Estimates, from a fitted model

# ML-estimated surface electron affinity [eV]; ML-estimated static relative permittivity; ML-estimated energy of formation [eV/atom]; ML-estimated Debye temperature [K]; ML-estimated highest phonon frequency [cm⁻¹]
CH5N2InBr3 is 3.5 5.9 -0.49 170 3200
KSn3F7 is 2.2 18.4 -2.47 200 480
iodine pentachloride is 4.3 5.3 -0.32 140 380
GeS0.05Se0.95 is 4.1 22.2 -0.28 220 260
Cs0.5Rb0.5Cl is 0.15 6.0 -2.27 160 130
dithallium triselenide is 4.1 28.3 -0.23 130 220
CsCl0.96Br0.04 is 0.07 6.8 -2.31 170 110
NaZrCl5 is 3.6 6.9 -2.09 180 360
CsPd is 1.5 10.9 -0.08 110 220
CH6NSiCl3 is 1.9 3.93 -0.66 220 3000
Yb3BI3Cl9 is 4.4 6.1 -1.87 140 580
Yb2Te3 is 3.9 17.6 -1.46 170 140
RbK2As is 1.2 13.5 -0.46 180 120
Cu3PS3.28Te0.72 is 4.0 10.4 -0.30 300 490
SrCu2SnTe4 is 4.1 15.3 -0.60 190 190
Sb0.973S0.46Te0.54 is 4.3 75 -0.19 180 230
SrSnSe4Cu2 is 3.9 12.9 -0.82 220 250
Rb6LiCr4BrCl18 is 4.1 6.6 -1.83 210 370
SiH5CO3N2 is 2.0 4.15 -1.09 380 3700
GdAl2I9 is 3.5 5.8 -1.08 110 320
Ru0.92Rh0.08S1.9 is 4.6 17.3 -0.68 530 460